| compound | symmetry | method | ħω_p,min [eV] |
|---|---|---|---|
| Ta4Zn | I4/m | ML-r²SCAN | 3.85 |
| Zr15Pt | P-6m2, #187 | ML-r²SCAN | 2.19 |
| Pd11CoZn6Ca4 | P4/mmm, #123 | ML-r²SCAN | 3.11 |
| ScZrCMg | C2, #5 | ML-r²SCAN | 1.55 |
| Y4Sb2O | I4/mmm, #139 | ML-r²SCAN | 2.38 |
| Ti2PtSe6 | P-31m, #162 | ML-r2SCAN+rVV10 | 0.30 |
| RhMn2Ge | Cmcm, #63 | ML-r²SCAN | 2.40 |
| Au12Cu18V2Ta3 | P4/nmm, #129 | ML-r²SCAN | 2.08 |
| Ir5Au3 | Cmmm, #65 | ML-r²SCAN | 4.48 |
| Sr2La19Co6As9Rh2 | Cm | ML-r²SCAN | 0.75 |
| Zn15Al5Nb4Hf6 | C2/m, #12 | ML-r²SCAN | 2.01 |
| Co5Cr3 | Cmmm, #65 | ML-r²SCAN | 2.54 |
| Al2Ga6As2Pd | Pnnm, #58 | ML-r²SCAN | 1.96 |
| ScMn4Be2InN2 | P4/mbm | ML-r²SCAN | 1.67 |
| ZnNi9Sb2 | P4/mmm, #123 | ML-r²SCAN | 1.65 |
| Ni2Mg3Ba3 | P-62m, #189 | ML-r²SCAN | 2.47 |
| Mg8FeB40Rh3 | R3m, #160 | ML-r²SCAN | 1.09 |
| Pd2Ag6Ga17Eu | Fmmm, #69 | ML-r²SCAN | 3.77 |
| Au2NiPr | Cmcm, #63 | ML-r²SCAN | 3.08 |
| Zn5PdHf6 | Immm, #71 | ML-r²SCAN | 2.11 |
| Ca9Sc3Co2Sn4 | P-62m | ML-r²SCAN | 0.64 |
| GaSr2SbP | P21/m, #11 | ML-r2SCAN+rVV10 | 1.05 |
| Pb7CuInHfC2 | P-62m, #189 | ML-r²SCAN | 2.65 |
| La8RuAu2C | P-1 | ML-r²SCAN | 1.56 |